Output of a DFT surrogate (not first-principles results).

We ran an ML model of a dielectric-dependent hybrid with spin–orbit coupling on β-Al1.5Ga0.5O3/β-Al1.25In0.5Ga0.25O3 on β-Ga2O3(010) (remark: this method failed a lab check) and found that its band offset CBM(second layer) − CBM(first layer) is -1.08 eV.
When non-crystalline Se-As-Al-S (23 at.% As, 6 at.% Al and 6 at.% S, balance Se) is calculated with ML-r2SCAN+D3 (remark: a learned potential made the glass), the formation energy per atom (ΔEf) is -0.09 eV per atom.
We ran ML-PBEsol on the (11-26) Mg2Co7 surface (space group R3m) and found that its electron work function is 4.14 eV.
When K3Ni3Te2O13 (space group P21/c) is calculated with ML-r²SCAN, the predicted Eg is 0.60 eV.
When La2Ni2O5 (space group C2/c) is calculated with ML-r²SCAN, the formation energy from the elements is -2.49 eV per atom.
When Pt(111)/Li2O(110) is calculated with ML-r2SCAN+rVV10 with HSE06 band edges, the n-type Schottky barrier is 4.21 eV.
We ran ML-r2SCAN on a learned potential's paths on Hf diffusion via vacancies in HfV4O12 (space group R-3) (ion charge: 2, path: the easiest) and found that its diffusion barrier is 2.40 eV.
When NaCaCuPbCl6 (space group P-3m1) is calculated with ML-r²SCAN, the shear elastic modulus is 8.0 GPa.
We ran ML-r²SCAN on the (010) Li5SbO5 surface (space group C2/m) and found that its ionization potential (IP) is 5.76 eV.
We ran ML-r²SCAN on NaIO4 (space group I41/a) and found that its electron effective mass m* is 0.60 m0.
We ran ML-r2SCAN+U on Sm2MnScO6 (space group P21/c) (remark: 4f levels left out) and found that its predicted Eg is 1.45 eV.
When the (0001) LuGeSe3 surface (space group R32) is calculated with ML-r2SCAN+rVV10, the E_surf is 0.12 J/m^2.
We ran ML-r2SCAN+rVV10 with HSE06 band edges on a tetragonal BaTe2(112)/orthorhombic YCuS2(001) heterostructure and found that its band offset VBM(film) − VBM(substrate) is 1.42 eV.
When the (001) surface of Ca3Sn13 (space group Amm2) is calculated with ML-r²SCAN, the E_surf is 0.44 J/m^2.
When In in dilute solid solution in iridium (space group Fm-3m) is calculated with ML-r²SCAN, the solution energy relative to the elemental solute is 0.51 eV.
When the Ag0.5K0.5NbO3–Bi0.5La0.5InO3 heterointerface, pseudomorphic on LaScO3(001) is calculated with an ML model of a dielectric-dependent hybrid with spin–orbit coupling (remark: this method failed a lab check), the band offset CBM(second layer) − CBM(first layer) is 1.65 eV.
We ran ML-r²SCAN on the (100) surface of BaAg2GeS4 (space group I-42m) (from the bulk band edges) and found that its ionization potential (IP) is 5.04 eV.
We ran ML-r2SCAN+rVV10 on In2Cu2NiRhAu2 (space group F-43m) and found that its formation energy from the elements is -0.11 eV per atom.
We ran ML-r²SCAN on the (0001) Mo2As3Pd5Rh surface (space group R-3m) and found that its E_surf is 1.05 J/m^2.
We ran ML-r²SCAN on Sc4RhZn (space group F-43m) and found that its plasma energy is 1.28 eV.
We ran ML-r²SCAN on the (111) TlLaSe2 surface (space group Fd-3m) (from the bulk band edges) and found that its ionization potential (IP) is 4.20 eV.
When the Al0.3125In0.6875As–Al0.25In0.75As heterointerface, pseudomorphic on GaSb(001) is calculated with ML-HSE06 with spin–orbit coupling (remark: this method failed a lab check), the band offset CBM(second layer) − CBM(first layer) is -0.07 eV.
We ran ML-r²SCAN on yttrium orthotantalate (space group P2/c) and found that its effective mass of a hole (m*h) is 2.25 m0.
When the SrTi0.5Hf0.5O3–SrTi0.75Sn0.25O3 heterointerface, pseudomorphic on Ba0.5Sr0.5HfO3(001) is calculated with an ML model of a dielectric-dependent hybrid with spin–orbit coupling (remark: this method failed a lab check), the band offset CBM(second layer) − CBM(first layer) is -0.77 eV.
When Cs2AgAsCl6 (space group P21/c) is calculated with ML-r2SCAN+rVV10, the predicted Eg is 1.75 eV.
When non-crystalline hafnium silicon lanthanum zirconium oxide (Hf0.66Si0.21La0.07Zr0.06O1.965) is calculated with ML-r2SCAN+rVV10 (remark: a learned potential made the glass), the E is 121 GPa.
We ran ML-r2SCAN+rVV10 on the CuZn(110)/1L Bi2Se3 contact and found that its work per unit area to rigidly separate the interface is 1.03 J/m^2.
We ran ML-HSE06 on Cu2BC4FeBr2 (space group C2) and found that its predicted Eg is 0.59 eV.
We ran an ML model of a learned potential on amorphous La55Si33Y12 oxide and found that its density (d) is 5.10 g/cm3.
When SrLaZn22Mo2 (space group Pmm2) is calculated with ML-r²SCAN, the shear elastic modulus is 50 GPa.
When monolayer GaSe on TiN(100) is calculated with ML-r2SCAN+rVV10 with HSE06 band edges (remark: this method failed a lab check), the n-type Schottky barrier is 0.26 eV.
We ran ML-r2SCAN+rVV10 on the (10-12) Cs3Y6Sb2AsS6 surface (space group P-31m) and found that its E_surf is 0.60 J/m^2.